Machine-learning estimates, not calculations

| Compound | Theory | Remark | Work of separation [J/m²] |
|---|---|---|---|
| Co(0001) on Al2SiO5(001) (andalusite structure) | estimated r2SCAN+rVV10 | this method failed a lab check: a work of adhesion's change between two substrates | 1 |
| ZrN (100) (Fm-3m) covered by Tb (10-11) (P63/mmc) | estimated r2SCAN+rVV10 | - | 2.18 |
| F-43m BN(110) on F-43m SiC(110) | estimated r2SCAN+rVV10 | - | 1.89 |
| TaC (100) (Fm-3m) covered by TaIr3 (100) (Pm-3m) | estimated r2SCAN+rVV10 | - | 3.85 |
| Li2S (110) (Fm-3m) covered by ZrTe3 (001) (P21/m) | estimated r2SCAN+rVV10 | this method failed a lab check: work of separation | 0.35 |
| Zn2V2O7 (021) (C2/m) covered by C (0001) (P63/mmc) | estimated r2SCAN+rVV10 | this method failed a lab check: work of separation | 0.23 |
| Im-3m V(110) on Fm-3m NbN(100) | estimated r2SCAN+rVV10 | - | 3.92 |
| Sc2C (01-11) (P-3m1) covered by ZrGe (110) (Pnma) | estimated r2SCAN+rVV10 | - | 2.22 |
| Fm-3m Co(111) on Pnma Nb2C(100) | estimated r2SCAN+rVV10 | - | 3.4 |
| SrMoO4 (001) (I41/a) covered by Zr3Ge (100) (P42/n) | estimated r2SCAN+rVV10 | this method failed a lab check: work of separation | 1.65 |
| AlP (100) (F-43m) covered by YMg (110) (Pm-3m) | estimated r2SCAN+rVV10 | this method failed a lab check: work of separation | 2.22 |
| Pm-3m ScF3(110) on Fd-3m Lu2Ti2O7(110) | estimated r2SCAN+rVV10 | - | 0.96 |